Surrogate-model predictions

Crystal & Theory & Work of interfacial separation [J m-2] \\
\hline
tetragonal Ba2ZrO4 (001)/rock-salt CdO (100) junction & estimated r2SCAN+rVV10 & 0.8 \\
tetragonal CuAu (110)/orthorhombic ZrSi (001) junction & estimated r2SCAN+rVV10 & 2.9 \\